{"formula": "SbAs₇O₂₀", "sg": "#1", "xc": "ML-DFT (r2SCAN)", "optical dielectric constant calculated with r2SCAN": 3.44}
{"formula": "As", "sg": "Fm-3m", "case": "dilute Zr solute", "xc": "ML-DFT (r2SCAN)", "heat of solution with respect to the pure elemental solute [eV]": -1.50}
{"formula": "Al₇₂Si₂₈ metallic glass (1.775 g/cc)", "xc": "ML-r2SCAN+rVV10", "remark": "a learned potential made the glass", "formation energy [eV/atom]": 0.20}
{"formula": "LaZnSb", "sg": "#216", "case": "absolute temperature 300 K", "xc": "ML-DFT (r2SCAN)", "lattice contribution to thermal conductivity in the isotopically pure limit [W/mK]": 3.11}